Machine-learning estimates, not calculations

## HfO2 (Pca21), Mo on Hf's site next to Ta on Hf's site
ML-predicted HSE06 results
remark: shallow levels aren't counted
ε(-7/-8) − Ev: 5.92 eV